Machine-learning estimates, not calculations

At the estimated HSE level, a Si–Ni defect pair (Si$_{\mathrm{Hf}}$–Ni$_{\mathrm{i}}$) in polar orthorhombic HfO$_{2}$ (Pca2$_{1}$) shows a complex binding energy ((Si$_{\mathrm{Hf}}$–Ni$_{\mathrm{i}}$)$^{••••}$ formed from Si$_{\mathrm{Hf}}^{•}$ + Ni$_{\mathrm{i}}^{•••}$, energy released on pairing) of 1.56 eV. According to estimated HSE, an Al–Ni defect pair (Al$_{\mathrm{Si}}$–Ni$_{\mathrm{i}}$) in 4H-SiC has a complex binding energy ((Al$_{\mathrm{Si}}$–Ni$_{\mathrm{i}}$)$^{×}$ formed from Al$_{\mathrm{Si}}$′ + Ni$_{\mathrm{i}}^{•}$, energy released on pairing) of 0.88 eV.